Formula	Space group	System	Theory	Remark	Result
amorphous Ge0.11Te0.67Se0.22	-	-	ML-r2SCAN+D3	a learned potential made the glass	form. energy 0.05 eV/atom
Ra4Y2Si2O11	R-3m	-	ML-HSE06 hybrid DFT	-	predicted band-gap energy 5.46 eV
I4/mmm La2BiO2(101) on C2/m Ca3V2O8(100)	-	-	ML-r2SCAN+rVV10 with HSE06 band edges	this method failed a lab check	Schottky barrier height for electrons 0.58 eV
RbPuSbO6	Imma	-	ML-r2SCAN meta-GGA	without LO-TO splitting	top zone-centre optical mode 808 cm-1
Nd3Ir4Si4	Immm	-	ML-r2SCAN meta-GGA	-	E_f -1.07 eV/atom
bilayer NbC4O4F(H2O)2	-	-	ML-r2SCAN+rVV10	this method failed a lab check	work of separation W_sep 0.362 J m-2
Ag alloyed with Ba (T = 500 K)	-	-	ML-r2SCAN meta-GGA	-	free energy of solute segregation to grain boundaries -1.41 eV
Y2IrS6(011) slab	P21/c	from the bulk band edges	ML-HSE06 hybrid DFT	-	ionization energy 6.00 eV
Al3NbO6(10-1) slab	C2	-	ML-r2SCAN meta-GGA	-	surface energy σ 1.70 J m-2
RbLi2Sb	Fm-3m	-	ML-r2SCAN meta-GGA	-	electron effective mass 0.34 m₀
Sr2ScGaS5	Cmc21	Ge on Ga's site	ML-HSE06 hybrid DFT	further charges may be stable	transition level ε(+/0) measured from the VBM 1.95 eV
La6RhAg2C	P21/c	(011) surface	ML-RPBE	-	E_ads(H) from RPBE -0.70 eV